Output of a DFT surrogate for materials that may not exist (not first-principles results)

* a-Ga₀.₉₆Zn₀.₀₄O₁.₄₈: ML-r2SCAN+rVV10 (remark: a learned potential made the glass) density ρ 5.25 g/cc
* stack with a mixed oxide of titanium (75%) and aluminum (25%) between amorphous SiO₂ and amorphous HfO₂: ML-DFT (r2SCAN) (remark: a learned potential made the glass; this method failed a lab check; the HfO2 is largely crystalline) ΔV_th 0.006 V
* V(110)/1L SnO contact: ML-r2SCAN+rVV10 with HSE06 band edges (remark: this method failed a lab check) barrier height Φ_Bn 1.65 eV
* (101)-oriented Ga₃IrRh₂ surface in P4/mmm: ML-DFT (r2SCAN) electron work function 4.71 eV